Neural-network predictions for possibly hypothetical materials (not calculations)

When rhombohedral CoTi(BO3)2 [R-3] (at 300 K) is calculated with ML-r2SCAN+U, the isotopically pure lattice thermal conductivity is 13.0 W/(m K).
We ran ML-r2SCAN meta-GGA on a ZrPt3 contact on AlN(000-1) and found that its interface energy is 1.91 J/m².
When Er on SiGe(110) is calculated with ML-r2SCAN with HSE06 band edges (remark: this method failed a lab check; 4f levels left out), the electron barrier is 0.57 eV.
We ran ML-r2SCAN meta-GGA on orthorhombic Te2B [Fdd2] and found that its formation energy is 0.17 eV/atom.
We ran ML-r2SCAN with HSE06's shift on InSiTe glass (atomic ratio In:Si:Te = 11:45:44) (remark: a learned potential made the glass; this method failed a lab check) and found that its predicted Tauc gap is 0.87 eV.
We ran ML-r2SCAN+rVV10 on triclinic Rb3Li5SeS6 [P-1] and found that its shear modulus is 14.9 GPa.
We ran ML-r2SCAN+rVV10 on the TiRu(100) (Pm-3m)/BiVO4(001) (Pbcn) interface (remark: this method failed a lab check) and found that its work of separation is 2.85 J/m².
When the (111) surface of PdPt2S4 [Fd-3m] is calculated with ML-r2SCAN meta-GGA, the work function is 5.21 eV.
We ran ML-r2SCAN meta-GGA on orthorhombic Bi4O [Cmce] and found that its predicted band gap is 0.00 eV.
We ran ML-HSE06+SOC on Ga0.6875Al0.3125As/ZnSe, strained to Si0.75Ge0.25 (001) (remark: this method failed a lab check) and found that its hole barrier from the first layer into the second is 0.80 eV.
We ran ML-r2SCAN meta-GGA on orthorhombic Sr2CoB10 [Pbam] and found that its predicted band gap is 0.00 eV.
We ran ML-r2SCAN+rVV10 on DyLiTe2 [P-421m] (at 300 K) and found that its isotopically pure lattice thermal conductivity is 2.19 W/(m K).
We ran ML-r2SCAN meta-GGA on ReSi on amorphous HfSiO4 (remark: a learned potential made the glass) and found that its unrelaxed work of separation is 0.82 J/m².
We ran ML-r2SCAN+rVV10 on LaSc3Al4Te9S3 [C2/c] and found that its bulk modulus is 37.3 GPa.
We ran ML-r2SCAN+rVV10 with HSE06 band edges on a NbN(100) contact to 1L MoS2 (remark: this method failed a lab check) and found that its electron barrier is 0.26 eV.
We ran ML-r2SCAN+rVV10 on the Na2Pt(OH)6 bilayer (remark: this method failed a lab check) and found that its work of separation is 0.620 J/m².